Machine-learning estimates, not calculations

Formula & Space group & Case & Theory & Result \\
\hline
4H-SiC & - & complex of C substituting for Si and Se replacing a Si atom & ML-estimated HSE06 & binding energy, neutral complex from neutral partners 0.53 eV \\
silicon & - & one Sr atom in place of a host Si atom and Sn occupying one Si site on neighbouring sites & ML-HSE06 & binding energy of the -1 complex 0.15 eV \\
β-Si3N4 & P63/m & Al_Si-Be_Si pair & surrogate HSE06 & complex binding energy, Al_Si(0) + Be_Si(0) → Al_Si–Be_Si(0) 0.6 eV \\
HfO$_{2}$ & No. 29 & Lu incorporated on the Hf sublattice paired with a vanadium interstitial defect & ML-predicted HSE06 & pairing energy (positive means attraction) for (Lu$_\text{Hf}$-vanadium$_\text{i}$)′′′ from Lu$_\text{Hf}$′ + vanadium$_\text{i}$′′ 0 eV \\
α-aluminium oxide & - & pair made of Si substituting for Al and a vanadium interstitial & ML-predicted HSE06 hybrid DFT & pairing energy (> 0 is attractive) for Si$_{\mathrm{Al}}^{1-}$ + vanadium$_{\mathrm{i}}^{1-}$ -> (Si$_{\mathrm{Al}}$-vanadium$_{\mathrm{i}}$)$^{2-}$ 2.49 eV \\
zinc-blende ZnS & - & O on S's site next to interstitial Cl & ML-estimated HSE06 & binding energy of the 0 complex 0.73 eV \\
α-quartz SiO2 & - & O vacancy beside Nb on the Si site & surrogate HSE06 & stabilization energy of the pair in Nb_Si(+1) + v_O(0) → Nb_Si–v_O(+1) 0.83 eV \\
HfZrO4 & Pc & W_Zr substitutional defect paired with Ti substituting for Hf at nearest-neighbour distance, an ordered alloy & estimated HSE06 & binding energy when E_F lies at the conduction band's bottom -0.7 eV \\
InGaZnO4 & P2/m & nearest-neighbor pair of substitutional Sr on the Ga sublattice and a P_Zn substitution, an ordered alloy & estimated HSE06 & binding energy (positive if they attract) (between neutral defects) 2.95 eV \\
rutile SnO2 & - & chlorine in place of one oxygen atom next to a Be_i interstitial & surrogate HSE06 & binding energy (positive if they attract) (Cl_O(+1) + Be_i(+2) + 2 e⁻ → Cl_O–Be_i(+1)) -0.41 eV \\
β-Ga2O3 & - & Mo on the Ga sublattice as a nearest neighbour of one Na atom in place of a host Ga atom & estimated HSE06 & energy gain upon Mo_Ga(+3) + Na_Ga(-1) → Mo_Ga–Na_Ga(+2) 1.6 eV \\
wurtzite GaN & - & Y_Ga substitution beside C in place of one N atom & ML-predicted HSE06 & charge-neutral pair binding energy 0.18 eV \\
bixbyite In2O3 & - & complex of selenium on the oxygen site and a vacant oxygen site & estimated HSE06 & binding energy (positive if they attract) (Se_O(+4) + v_O(+2) → Se_O–v_O(+6)) -1.74 eV \\
monoclinic ZrO2 & - & single Cd atom replacing Zr with Ca substituting for Zr as its nearest neighbour & surrogate HSE06 & binding energy (positive if they attract) (Ca_Zr(0) + Cd_Zr(0) → Ca_Zr–Cd_Zr(0)) 0.9 eV \\